Values estimated by a neural network

Within ML-r²SCAN+rVV10 with HSE06 band edges, P-4m2 Si3Ge(112) [diamond structure (110)] on Fm-3m MgO(100) is found to have a valence band offset of the film with respect to the substrate of 2.97 eV.

Within ML-r²SCAN+rVV10 with HSE06 band edges, a film of Pa-3 MgSe2(100) on Fm-3m sodium sulfide (111) is found to have a valence band offset of the film with respect to the substrate of -0.41 eV.

P63mc BeO(10-10) on Fm-3m BaS(100) was studied in ML-r²SCAN+rVV10 with HSE06 band edges, where its valence band offset of the film with respect to the substrate equals -2.49 eV.

P21/c LaTaO4(100) on P63/mmc MoSe2(0001) was studied in ML-r²SCAN+rVV10 with HSE06 band edges, where its valence band offset of the film with respect to the substrate equals -1.54 eV.

a film of F-43m aluminum arsenide (110) on F-43m indium phosphide (111)A, lattice match 3 was studied in ML-r²SCAN+rVV10 with HSE06 band edges, where its valence band offset of the film with respect to the substrate equals -0.16 eV.

Within ML-r²SCAN+rVV10 with HSE06 band edges, R-3 La4Ti3O12(10-14) on F-43m GaN(111)A is found to have a valence band offset of the film with respect to the substrate of -1.27 eV.

a film of P63cm gadolinium indate (10-10) on F-43m SiGe(110) was studied in ML-r²SCAN+rVV10 with HSE06 band edges (remark: 4f levels left out), where its valence band offset of the film with respect to the substrate equals -3.03 eV.

Within ML-r²SCAN+rVV10 with HSE06 band edges, a film of Pnma strontium zirconate (010) on R-3m RbSmO2(10-14) (remark: 4f levels left out) is found to have a valence band offset of the film with respect to the substrate of -0.02 eV.

Within ML-r²SCAN+rVV10 with HSE06 band edges, a film of Fm-3m sodium iodide (100) on F-43m indium phosphide (100), lattice match 2 is found to have a valence band offset of the film with respect to the substrate of -1.48 eV.

a film of Pnma barium bromide (001) on Pnma lanthanum gallate (001) was studied in ML-r²SCAN+rVV10 with HSE06 band edges, where its valence band offset of the film with respect to the substrate equals 0.43 eV.

Ia-3 Sc2O3(100) on Fd-3m Si(111) was studied in ML-r²SCAN+rVV10 with HSE06 band edges, where its valence band offset of the film with respect to the substrate equals -3.50 eV.

a film of I-42d silver aluminum telluride (101) on R-3m Bi2GeTe4(0001) was studied in ML-r²SCAN+rVV10 with HSE06 band edges, where its valence band offset of the film with respect to the substrate equals 0.01 eV.

a film of P4/nmm lead chlorofluoride (001) on P63mc boron nitride (0001)A was studied in ML-r²SCAN+rVV10 with HSE06 band edges, where its valence band offset of the film with respect to the substrate equals -0.18 eV.

Within ML-r²SCAN+rVV10 with HSE06 band edges, a film of P63/mmc SrAgP(0001) on Pnnm ruthenium diphosphide (010) is found to have a valence band offset of the film with respect to the substrate of 1.16 eV.

Within ML-r²SCAN+rVV10 with HSE06 band edges, a film of I-42m copper zinc germanium selenide (101) on Cm ScAl3N4(010) [wurtzite (11-20)], lattice match 2 is found to have a valence band offset of the film with respect to the substrate of 1.70 eV.

Within ML-r²SCAN+rVV10 with HSE06 band edges, Fdd2 Ag2O3(010) on R-3 CaSnF6(01-12) is found to have a valence band offset of the film with respect to the substrate of 3.40 eV.

a film of Pm-3m Ca3PN(110) on F-43m zinc sulfide (110) was studied in ML-r²SCAN+rVV10 with HSE06 band edges, where its valence band offset of the film with respect to the substrate equals 2.31 eV.

Within ML-r²SCAN+rVV10 with HSE06 band edges, a film of I-42d silver indium selenide (110) on I4/m barium calcium tungstate (112) is found to have a valence band offset of the film with respect to the substrate of 2.37 eV.

P4/mmm TlAlF4(001) on P42/nmc ZrO2(100), fit 2 was studied in ML-r²SCAN+rVV10 with HSE06 band edges, where its valence band offset of the film with respect to the substrate equals -0.15 eV.

Within ML-r²SCAN+rVV10 with HSE06 band edges, Pnma Mg2SiO4(010) on P63mc AlN(11-20) is found to have a valence band offset of the film with respect to the substrate of -1.46 eV.

Within ML-r²SCAN+rVV10 with HSE06 band edges, a film of Fm-3m sodium iodide (110) on P-4m2 AlGaAs2(001) [zincblende (100)] is found to have a valence band offset of the film with respect to the substrate of -1.69 eV.

Within ML-r²SCAN+rVV10 with HSE06 band edges, a film of R-3m magnesium cyanamide (11-20) on P-3m1 samarium oxysulfide (0001) (remark: 4f levels left out) is found to have a valence band offset of the film with respect to the substrate of -0.17 eV.

F-43m CuCl(110) on Fm-3m PbTe(100) was studied in ML-r²SCAN+rVV10 with HSE06 band edges, where its valence band offset of the film with respect to the substrate equals -0.39 eV.

P21/c Ag2SiS3(001) on Pnma MgB4(101), fit 2 was studied in ML-r²SCAN+rVV10 with HSE06 band edges, where its valence band offset of the film with respect to the substrate equals -2.02 eV.